Within ML-r²SCAN+rVV10, the (110) surface of Ca2Nb2O7 (space group Fd-3m) is found to have an ionisation energy of 5.21 eV.